Approximate values: calculated results with some random noise added.

The approximate r2SCAN number for the vacancy formation energy of diffusion of the W<sub>Ru</sub>-V<sub>Ru</sub> complex in hcp Ru (P6<sub>3</sub>/mmc, No. 194) is 2.8 eV.
The approximate r2SCAN prediction for the vacancy formation energy of diffusion of the Mg<sub>Nb</sub>-V<sub>Nb</sub> complex in bcc Nb (Im-3m, No. 229) is 3.0 eV.
The vacancy formation energy that approximate r2SCAN assigns to In migration by the vacancy mechanism in Ni (Fm-3m, fcc, on Ni's site, paired with a vacancy of Ni) is about 1.5 eV.
The vacancy formation energy that approximate r2SCAN assigns to diffusion of the Ti<sub>Cu</sub>-V<sub>Cu</sub> complex in fcc Cu (Fm-3m, No. 225) is about 1.29 eV.
Q: What is the approximate r2SCAN vacancy formation energy for diffusion of the Mn<sub>Ag</sub>-V<sub>Ag</sub> complex in fcc Ag (Fm-3m, No. 225)? A: about 0.68 eV.
The vacancy formation energy that approximate r2SCAN assigns to diffusion of the Au<sub>Nb</sub>-V<sub>Nb</sub> complex in bcc Nb (Im-3m, No. 229) is about 2.82 eV.
Applied to diffusion of the Pd<sub>Ni</sub>-V<sub>Ni</sub> complex in fcc Ni (Fm-3m, No. 225), approximate r2SCAN gives the vacancy formation energy as about 1.9 eV.
System: diffusion of the Mn<sub>Al</sub>-V<sub>Al</sub> complex in fcc Al (Fm-3m, No. 225); functional: approximate r2SCAN; vacancy formation energy: about 0.6 eV.
Note that the approximate r2SCAN vacancy formation energy for diffusion of the Zr<sub>Ti</sub>-V<sub>Ti</sub> complex in hcp Ti (P6<sub>3</sub>/mmc, No. 194) is about 2.38 eV.
